Surrogate-model predictions

Crystal	Space group	System	Theory	Result
wurtzite AlN	P63mc	Mg on Al's site next to Ta on Al's site	estimated HSE	binding energy Eb for (Mg_{Al}–Ta_{Al})× formed from Mg_{Al}′ + Ta_{Al}• (positive if bound) 0.66 eV
zinc-blende GaAs	F-43m	Hf on Ga's site next to interstitial Be	estimated HSE	binding energy Eb for EF at the VBM (positive if bound) -0.57 eV
α-Al2O3	R-3c	Sn on Al's site next to a vacancy of Al	estimated HSE	binding energy Eb for neutral defects (positive if bound) 5.61 eV
alpha-quartz SiO2	P3221	Ge on Si's site next to Na on Si's site	ML-predicted HSE	binding energy Eb for (Ge_{Si}–Na_{Si})′ formed from Ge_{Si}× + Na_{Si}′ (positive if bound) 0.49 eV
GaN (gallium(III) nitride)	-	lithium replacing gallium adjacent to tin replacing gallium	ML-estimated HSE	binding energy Eb for (Li_{Ga}–Sn_{Ga})• formed from Li_{Ga}× + Sn_{Ga}• (positive if bound) 0.26 eV
4H-carborundum	P63mc	arsenic replacing carbon adjacent to the chromium interstitial	ML-predicted HSE	binding energy Eb for (As_{C}–Cr_{i})•• formed from As_{C}• + Cr_{i}• (positive if bound) -0.34 eV
sinoite (disilicon dinitride oxide)	-	fluorine replacing oxygen adjacent to strontium replacing silicon	ML-HSE	binding energy Eb for (F_{O}–Sr_{Si})′′′ formed from F_{O}′ + Sr_{Si}′′ (positive if bound) -0.01 eV
rutile germanium oxide	P42/mnm	manganese replacing germanium adjacent to nitrogen replacing oxygen	surrogate HSE	binding energy Eb for (Mn_{Ge}–N_{O})•••• formed from Mn_{Ge}• + N_{O}••• (positive if bound) 0.36 eV